Machine-learning estimates, not calculations

Compound; Symmetry; System; Functional; Remark; Result
wurtzite GaN; P63mc; Al on Ga's site next to P on Ga's site; ML-estimated HSE; -; E_bind for (Al_Ga-P_Ga)[2+] formed from Al_Ga[0] + P_Ga[2+] (positive if bound) -0.03 eV
bixbyite indium oxide; -; Asᵢ migration, +1 charge state; ML-r²SCAN; -; migration barrier 1.24 eV
monoclinic zirconia; -; complex formed by a C-for-O substitution and a K interstitial defect (C_O–Kᵢ); ML-HSE; -; E_bind for (C_O-Kᵢ)[3+] formed from C_O[2+] + Kᵢ[+] (positive if bound) -0.01 eV
AlAs (aluminum arsenide); -; complex formed by a Lu-for-Al substitution and a Sn-for-Al substitution (Lu_Al–Sn_Al); ML-estimated HSE; -; E_bind for (Lu_Al-Sn_Al)[+] formed from Lu_Al[0] + Sn_Al[+] (positive if bound) -0.01 eV
α-alumina; -; complex formed by a vacancy on the O sublattice and a Cu interstitial defect (V_O–Cuᵢ); ML-HSE; -; E_bind for neutral pair from neutral constituents (positive if bound) 2.91 eV
InP (indium phosphide); -; complex formed by a S-for-P substitution and a Mn interstitial defect (S_P–Mnᵢ); ML-HSE; -; E_bind for neutral pair from neutral constituents (positive if bound) 0.07 eV
3C-silicon carbide; -; Coᵢ migration, neutral; ML-predicted r²SCAN; -; migration barrier 1.84 eV
monoclinic hafnium oxide; No. 14; complex formed by an Ag-for-Hf substitution and a Sc-for-Hf substitution (Ag_Hf–Sc_Hf); estimated HSE; shallow levels aren't counted; (−/2−) CTL above the VBM 1.25 eV